Estimates, from a fitted model

# ML-estimated band gap E_g [electron volts]; ML-estimated volume modulus [GPa]; ML-estimated Debye characteristic temperature [K]
GeV2S6 = 0.74 44.5 298
Ca3Se3SO8 = 4.50 53 313
Al4SnSe7 = 2.94 29.2 228
Ag2Tb2SiSe6 = 1.92 57 212
Pd4S3O = 0.94 123 262
La1.63Ti0.37O2.28N0.66 = 2.24 131 394
RbNbMn2O7 = 1.96 68 371
BaYb2O4 = 4.36 119 351